Estimates for ideal, clean interfaces

With surrogate r²SCAN+rVV10, we obtain for a P63/mmc C (0001)/P3121 GaPO4 (0001) stack (remark: this method failed a lab check: work of separation) a work of separation W_sep of 0.4 J m-2.
With surrogate r²SCAN+rVV10, we obtain for Fm-3m Ni(111) on Cmcm NiB(110) a work of separation W_sep of 3.5 J m-2.
Calculations on Fm-3m LiCl(100) on I4/mmm CaO2(001) with surrogate r²SCAN+rVV10 yield a work of separation W_sep of 0.3 J m-2.
Calculations on an I4/mmm In (110)/Pm-3m TiRe (110) stack with surrogate r²SCAN+rVV10 yield a work of separation W_sep of 2.9 J m-2.